Estimates for ideal, clean interfaces

formula & functional & remark & work of separation W_sep [J/m^2] \\
\hline
R-3m Ti5Al2C3(0001) on F-43m ZnS(110) & ML-r2SCAN+rVV10 & this method failed a lab check: work of separation & 2.95 \\
hexagonal Be(10-11)/cubic NaCl(100) interface & ML-r2SCAN+rVV10 & this method failed a lab check: work of separation & 0.34 \\